Estimated by a model fitted to DFT

estimated HSE06 gives a single Li interstitial paired with Mo at a site normally held by Hf at nearest-neighbour distance in baddeleyite-type HfO2 (remark: shallow levels aren't counted) a transition level above valence band (0/-2) of 5.19 eV. estimated HSE06 predicts that a nearest-neighbor pair of sulfur replacing an oxygen atom and niobium at a silicon site in alpha-quartz SiO2 (remark: shallow levels aren't counted) has a thermodynamic +1/0 level above the valence band of 4.42 eV. ML-HSE06 gives substitutional N on the C sublattice beside Mg in place of one C atom in 4H-SiC (remark: shallow levels aren't counted) a E(+2/+1) − E_VBM of 0.52 eV.